Surrogate-model predictions

When the CuAu(101)–NbC(110) (rock salt type) interface is calculated with ML-r²SCAN+rVV10 (remark: this method has passed no lab check, and failed one on pairs that react), the work of separation is 3.3 J/m².
When cubic LaRh₂(111) on cubic Li₂Te(110) is calculated with ML-r²SCAN+rVV10 (remark: this method failed a lab check: work of separation), the work of separation is 1 J/m².
When La(111) on B-ended ReB2(0001) (rhenium diboride structure) is calculated with ML-r²SCAN+rVV10 (remark: this method has passed no lab check, and failed one on pairs that react), the work of separation is 3.5 J/m².
When Pnma Cr3C(001) on Immm Na2PtO2(011) is calculated with ML-r²SCAN+rVV10 (remark: this method failed a lab check: work of separation), the work of separation is 1.9 J/m².
When cubic LuRh₂(111) on cubic Cu₃Au(100) is calculated with ML-r²SCAN+rVV10, the work of separation is 3.8 J/m².
We ran ML-r²SCAN+rVV10 on cubic PbTe(100) on matlockite-type PbBrF(001) and found that its work of separation is 0.2 J/m².
When cubic Ta₃Al₂C(110) on hexagonal Zn(101̄0) is calculated with ML-r²SCAN+rVV10, the work of separation is 3 J/m².
When tetragonal Pd₄S(100) on tetragonal Ba₂TiSi₂O₈(100) is calculated with ML-r²SCAN+rVV10 (remark: this method failed a lab check: work of separation), the work of separation is 0.9 J/m².
When cubic LaNi₂(111) on hexagonal Sr(0001) is calculated with ML-r²SCAN+rVV10, the work of separation is 1.2 J/m².
We ran ML-r²SCAN+rVV10 on Im-3m Li(100) on Pca21 ZrO2(100) (remark: this method failed a lab check: work of separation) and found that its work of separation is 1.6 J/m².
When ferroelectric orthorhombic HfO₂(210) on trigonal AlPO₄(101̄0) is calculated with ML-r²SCAN+rVV10, the work of separation is 1.7 J/m².
When orthorhombic Bi₂S₃(100) on rhombohedral CsICl₂(011̄2) is calculated with ML-r²SCAN+rVV10, the work of separation is 0.2 J/m².
When cubic NbC(100) on tetragonal Ta₄N₅(100) is calculated with ML-r²SCAN+rVV10, the work of separation is 2.2 J/m².
When cubic CdS(110) on sillenite Bi₁₂GeO₂₀(110) is calculated with ML-r²SCAN+rVV10, the work of separation is 0.5 J/m².
We ran ML-r²SCAN+rVV10 on the Ga(010)–Nb₂C(0001) (anti-CdI2 type) interface (remark: this method has passed no lab check, and failed one on pairs that react) and found that its work of separation is 3.8 J/m².
When TaN(101̄1) (P6̄m2) on trigonal Sm₂O₂Se(011̄1) is calculated with ML-r²SCAN+rVV10 (remark: this method failed a lab check: work of separation), the work of separation is 2.6 J/m².
We ran ML-r²SCAN+rVV10 on orthorhombic MoP₂(111) on rhombohedral Bi(0001) and found that its work of separation is 0.8 J/m².
When tetragonal Zr₃Si(100) on orthorhombic YSi(001) is calculated with ML-r²SCAN+rVV10, the work of separation is 2.5 J/m².
We ran ML-r²SCAN+rVV10 on cubic TiIr₃(100) on cubic ZrMo₂(100) and found that its work of separation is 6 J/m².
When Pm-3m TmAu(111) on Pnma NiSi(001) is calculated with ML-r²SCAN+rVV10, the work of separation is 3.1 J/m².
When antifluorite K₂S(110) on cubic CsBr(110) is calculated with ML-r²SCAN+rVV10, the work of separation is 0.3 J/m².
We ran ML-r²SCAN+rVV10 on rhombohedral B₁₃C₂(011̄2) on fcc Al(100) and found that its work of separation is 3 J/m².
When Pm-3n Mo3Si(100) on Pnma NiSi(001) is calculated with ML-r²SCAN+rVV10, the work of separation is 4.4 J/m².
When cubic Fe(110) on tetragonal CuMnAs(100) is calculated with ML-r²SCAN+rVV10, the work of separation is 3.5 J/m².
When Ir(111) on TiSi2(111) (C49 structure) is calculated with ML-r²SCAN+rVV10 (remark: this method has passed no lab check, and failed one on pairs that react), the work of separation is 4.2 J/m².
When tetragonal YSi₂(001) on orthorhombic FeAl₃Si₂(001) is calculated with ML-r²SCAN+rVV10, the work of separation is 2.4 J/m².
When hexagonal Ti₂InN(0001) on orthorhombic PdSi(101) is calculated with ML-r²SCAN+rVV10, the work of separation is 4.1 J/m².
We ran ML-r²SCAN+rVV10 on tetragonal FePt(001) on rhombohedral Ga₂O₃(011̄2) (remark: this method failed a lab check: work of separation) and found that its work of separation is 2.3 J/m².
We ran ML-r²SCAN+rVV10 on Ir(001) on Si-ended CoSi(111) (FeSi structure) (remark: this method has passed no lab check, and failed one on pairs that react) and found that its work of separation is 5 J/m².
When cubic Cu₃Au(100) on cubic YbHg(110) is calculated with ML-r²SCAN+rVV10, the work of separation is 2.6 J/m².
We ran ML-r²SCAN+rVV10 on tetragonal Sn(110) on chalcopyrite CuInTe₂(103) (remark: this method failed a lab check: work of separation) and found that its work of separation is 0.8 J/m².
When hexagonal Tm(0001) on hexagonal LaZn₅(0001) is calculated with ML-r²SCAN+rVV10, the work of separation is 3 J/m².